Values estimated by a neural network for known or invented materials (not first-principles results).

We ran ML-DFT (r2SCAN) on Dy₂PdGa₃ (Cm) and found that its shear modulus is 48 GPa. When ZrS₂ monolayer in contact with NiSi₂(111) is calculated with ML-r2SCAN+rVV10 with HSE06 band edges (remark: this method failed a lab check), the φ_Bn is 0.4 eV. We ran ML-hybrid DFT (HSE06) on CsTl₃I₄ (Cmmm) and found that its estimated bandgap is 3.0 eV. When In0.1875Ga0.8125As0.6875Sb0.3125/Hg0.5625Cd0.4375S0.5625Se0.4375 on InP(001) is calculated with ML-HSE06 + spin-orbit coupling (remark: this method failed a lab check), the E_v(In₀.₁₈₇₅Ga₀.₈₁₂₅As₀.₆₈₇₅Sb₀.₃₁₂₅) - E_v(Hg₀.₅₆₂₅Cd₀.₄₃₇₅S₀.₅₆₂₅Se₀.₄₃₇₅) is 0.8 eV. We ran ML-r2SCAN+rVV10 on Pm-3m CsPbCl3(100) on P4/mmm MnPt(001) (remark: this method failed a lab check) and found that its interface separation energy is 1.1 J/m^2. When La₃InTe₆(100) surface (Cmc2₁) is calculated with ML-DFT (r2SCAN), the ionisation energy is 4.9 eV. We ran ML-r2SCAN+rVV10 with HSE06 band edges on an I(Se) center in BaSe₃ (P4̄2₁m) (remark: further charges may be stable) and found that its (+/0) level relative to the valence band maximum is 1.0 eV. When Ra6PuO8 (Fm-3m) is calculated with ML-r2SCAN+U, the conduction-band effective mass is 4 m_0. When the (10-1) surface of V3NiC (P21/m) is calculated with ML-DFT (r2SCAN), the E_vac − E_F is 4.1 eV. We ran ML-DFT (r2SCAN) on Hf and Au on each other's sites in Hf4CuAu3 (Pmm2) (charge: 0) and found that its total energy change on exchanging the positions of two nearby atoms is 1.7 eV. We ran ML-r2SCAN+rVV10 on a neutral Va(Cu) center in Cu₈SnTe₆ (R3̄) (Cu-rich) and found that its E_f is -0.3 eV. We ran ML-r2SCAN+rVV10 on a neutral Va(Se) center in In₂SnSiSe₆ (P31m) (Se-rich) and found that its E_f is 1.8 eV. We ran ML-DFT (r2SCAN) on PdCuSn2 (P21/m) and found that its shear modulus is 34 GPa. We ran ML-DFT (r2SCAN) on amorphous 46.1La₂O₃–34.4SiO₂–10.2Al₂O₃–9.4TiO₂ (mol%) (remark: a learned potential made the glass) and found that its static dielectric constant is 18. We ran ML-r2SCAN+rVV10 on WS₂ monolayer in contact with Tl(101̄0) and found that its work of separation without relaxation is 0.4 J/m^2. We ran ML-r2SCAN+rVV10 with HSE06 band edges on a TiSi(001) [Pnma] contact on InF₃(011̄2) [R3̄c], coincidence cell 2 (remark: this method failed a lab check) and found that its φ_Bn is 0.3 eV. We ran ML-DFT (r2SCAN) on hollandite-type KRu₄O₈ and found that its bulk modulus B is 151 GPa. We ran ML-r2SCAN+rVV10 on MoSi₂N₄ monolayer in contact with Pt(111) and found that its work of separation without relaxation is 0.5 J/m^2. When amorphous 83.7HfO₂–10.5La₂O₃–4.1P₂O₅–1.7Y₂O₃ (mol%) is calculated with ML-r2SCAN+rVV10 (remark: a learned potential made the glass), the modulus of elasticity is 121 GPa. We ran ML-hybrid DFT (HSE06) on AgV₄Te₈ (F4̄3m) and found that its estimated bandgap is 0.0 eV. We ran ML-DFT (r2SCAN) on Hf₁₀C₆B₅(0001) surface (P6̄m2) and found that its E_vac − E_F is 4.7 eV. We ran ML-DFT (r2SCAN) on CuGe₂NS₄ (P1) and found that its estimated bandgap is 1.1 eV. When interstitial Mg in Th9Ti2SiO24 (P-6m2) is calculated with an ML model of the study of a defect (r2SCAN, against HSE06's band edges) (remark: further charges may be stable), the formation energy of the defect with the Fermi level at mid-gap, under growth conditions that favour it is -0.5 eV. We ran ML-DFT (r2SCAN) on RaYIn₅S₁₀ (P4₃32) and found that its estimated bandgap is 1.6 eV. We ran ML-r2SCAN+rVV10 with HSE06 band edges on the ZnAl₂O₄(001)/Bi(0001) interface and found that its φ_Bn is 2.7 eV. When amorphous Al73Si18Hf9 oxide is calculated with ML-r2SCAN with HSE06's shift (remark: a learned potential made the glass; this method failed a lab check), the estimated E_Tauc is 6.1 eV. When LiSrLuF₆ (P2₁/c) is calculated with ML-DFT (r2SCAN), the shear modulus is 32 GPa. When amorphous SiO₂/HfO₂ with a mixed-oxide dipole layer (50% Ga, 50% Ti) is calculated with ML-DFT (r2SCAN) (remark: a learned potential made the glass; this method failed a lab check; the HfO2 is largely crystalline), the ΔV_th is 0.05 V. We ran ML-DFT (r2SCAN) on the (110) surface of CsZn2HAs2O8 (Cmce) and found that its surface formation energy is 0.4 J/m^2. When LaMnVO6 (P312) is calculated with ML-r2SCAN, quasi-harmonic to first order, the direction-averaged linear expansion coefficient α_L(300 K) computed with the r2SCAN functional is 6 10⁻⁶/K. When Li₃As(110) surface (Pm3̄n) is calculated with ML-DFT (r2SCAN), the ionisation energy is 3.1 eV. When YSiTeSe₂ (P1̄) is calculated with ML-hybrid DFT (HSE06), the estimated bandgap is 2.0 eV.